ML estimates for known or invented materials (not simulated directly)

[ML-r²SCAN] Rb3LiU2Se6 (C2/m), neutral Se vacancy, Se-rich: defect formation enthalpy ΔHf = 3.7 eV
[ML-r²SCAN+rVV10] Ga4HgP4Se (R3m): isotope-pure κph at T = 300 K, averaged over directions (BTE, r2SCAN) = 5 W m-1 K-1
[ML-r²SCAN] amorphous W–Zr–N (52 at.% W, 17 at.% Zr and 31 at.% N) (remark: a learned potential made the glass): per-atom formation energy = -0.3 eV/atom
[ML-HSE06] Cu2YSrBaTlO7 (Pm): predicted energy gap = 2.2 eV